Within ML-HSE06+SOC, GaSb/In0.1875Al0.8125As0.9375Sb0.0625 on GaSb(110) (remark: this method failed a lab check) is found to have an electron barrier from GaSb into In0.1875Al0.8125As0.9375Sb0.0625 of -0.22 eV.
an AlAsSb (56.25% Sb)/Al0.875Ga0.125As0.6875Sb0.3125 heterostructure, (110) orientation, at the in-plane lattice constant of GaAs0.8125Sb0.1875 was studied in ML-HSE06+SOC (remark: this method failed a lab check), where its electron barrier from AlAs0.4375Sb0.5625 into Al0.875Ga0.125As0.6875Sb0.3125 equals 0.14 eV.
Within ML-HSE06+SOC, an AlAsP (6.25% P)/Hg0.5625Zn0.3125Cd0.125S heterostructure, (110) orientation, at the in-plane lattice constant of AlAs (remark: this method failed a lab check) is found to have an electron barrier from AlAs0.9375P0.0625 into Hg0.5625Zn0.3125Cd0.125S of -1.16 eV.
Within ML-HSE06+SOC, InP/Al0.75Ga0.25As0.375Sb0.625 on In0.4375Al0.5625P(110) (remark: this method failed a lab check) is found to have an electron barrier from InP into Al0.75Ga0.25As0.375Sb0.625 of 0.12 eV.
a GaAs/SiGe (25% Ge) heterostructure, (110) orientation, at the in-plane lattice constant of Ge was studied in ML-HSE06+SOC (remark: this method failed a lab check), where its electron barrier from GaAs into Si0.75Ge0.25 equals -0.28 eV.
Within ML-HSE06+SOC, an In0.8125Al0.1875As0.5P0.5/Al0.6875Ga0.3125As0.875P0.125 heterostructure, (001) orientation, at the in-plane lattice constant of GaAs (remark: this method failed a lab check) is found to have an electron barrier from In0.8125Al0.1875As0.5P0.5 into Al0.6875Ga0.3125As0.875P0.125 of 0.36 eV.
Within ML-HSE06+SOC, a GaAsSb (81.25% Sb)/In0.3125Al0.6875As0.875P0.125 heterostructure, (001) orientation, at the in-plane lattice constant of AlAs0.1875P0.8125 (remark: this method failed a lab check) is found to have an electron barrier from GaAs0.1875Sb0.8125 into In0.3125Al0.6875As0.875P0.125 of -0.08 eV.
Al0.25Ga0.75N/Mg0.25Zn0.75O on GaN(0001) was studied in ML-HSE06+SOC (remark: this method failed a lab check), where its electron barrier from Al0.25Ga0.75N into Mg0.25Zn0.75O equals -0.34 eV.